Neural-network predictions:

With ML-r2SCAN meta-GGA, we obtain for tetragonal Ir₂RuW (P4/mmm) a ρ × λ (best axis) of 9.3 ×10⁻¹⁶ Ω m².
With ML-r2SCAN meta-GGA, we obtain for SrY2Al2InAgPd2 (Amm2) a ρ × λ (best axis) of 11.7 ×10⁻¹⁶ Ω m².
With ML-r2SCAN meta-GGA, we obtain for rhombohedral Ca₂Ga₇Pt₄Sr₁₀Zr (R3m) a ρ × λ (best axis) of 36.5 ×10⁻¹⁶ Ω m².
With ML-r2SCAN meta-GGA, we obtain for trigonal C₂CrNb₃Sn₂ (P3m1) a ρ × λ (best axis) of 11.7 ×10⁻¹⁶ Ω m².